Formula, Symmetry, System, Theory, Result
Cu2SnS3(010) slab, "Cc, monoclinic", -, an ML model of the study of adsorption in HSE06 (starting from r2SCAN's structures), HSE06 adsorption energy of OH 0.77 eV
Cs8Au5I, "Pmm2, orthorhombic", -, ML-r2SCAN, ΔEf -0.48 eV/atom
CaLaFeGeO6, "Pc, monoclinic", "Fe–Ge antisite pair, charge: 0", ML-r2SCAN+U, antisite pair formation energy (nearby sites) 0.32 eV
Pt alloyed with O (T = 600 K), -, -, ML-r2SCAN, ΔG_seg at grain boundaries -0.52 eV